Throughout this document, values are a machine-learned model's estimates of what the named functional would produce, not calculations or measurements. Some random noise has been added.

In the ML-r2SCAN description of a film of Sn(100) on lithium niobate-type LiTaO3(10-10) with 1.2e15 atoms/cm² of Al at the interface (remark: not checked against measurements), the relaxed separation energy per unit area is 0.81 J/m2.
When RuAl(110) bonded to In2O3(110) (bixbyite structure) with a sheet density of 1.1e15 Cl atoms per cm² in between (remark: this method failed a lab check: a work of adhesion's change between two substrates) is treated with ML-r2SCAN+rVV10, the interfacial work of separation (both surfaces relaxed, impurity retained by the one that binds it more strongly) is 0.4 J/m2.
The ML-r2SCAN result for the relaxed film-substrate work of separation of Ga(010) on TiO2(110) (rutile structure) with S impurities at 6.1e14 cm⁻² between them (remark: not checked against measurements) is 0.5 J/m2.
[ML-r2SCAN] The impurity-modified work of separation for a layer of Ta(110) on a substrate of β-gallia-type Al2O3(100) with F at 1/3 monolayer coverage sandwiched between them (remark: not checked against measurements) is 0.07 J/m2.
Applied to a film of Tl(0001) on molybdenum disilicide-type MoSi2(101) with F impurities at 1.1e15 cm⁻² at the interface (remark: not checked against measurements), ML-r2SCAN gives the relaxed separation energy per unit area as about 0.37 J/m2.
